Surrogate-model predictions

estimated HSE06 run on 2H-MoS2, F at the S position next to Al at the Mo position finished: E_b (> 0 is attractive) for (Al_Mo–F_S)^{×} formed from Al_Mo′ + F_S^{•} = 1.3 eV
ML-HSE06 run on cubic GaP, Mg at the Ga position next to Fe at the Ga position finished: E_b (> 0 is attractive) for (Fe_Ga–Mg_Ga)′′ formed from Fe_Ga′ + Mg_Ga′ = -0.32 eV
ML-predicted HSE06 run on diamond cubic Si [Fd-3m], Na interstitial next to a substitutional O dopant (remark: shallow levels aren't counted) finished: (0/−1) thermodynamic transition level above the valence band edge = 1.03 eV
ML-HSE06 run on diamond (C), vanadium interstitial next to a substitutional Se dopant (remark: shallow levels aren't counted) finished: (0/−1) thermodynamic transition level above the valence band edge = 4.72 eV